{"compound": "GdLaO2Te", "space_group": "#107", "method": "ML-HSE06", "estimated band gap E_g [eV]": 2.48}
{"compound": "CaInAlF6", "space_group": "P312", "method": "ML-HSE06", "estimated band gap E_g [eV]": 5.13}
{"compound": "Sr2ZrIrS6", "space_group": "I4/m", "method": "ML-HSE06", "estimated band gap E_g [eV]": 0.00}
{"compound": "Bi2Na8S", "space_group": "#198", "method": "ML-HSE06", "estimated band gap E_g [eV]": 0.72}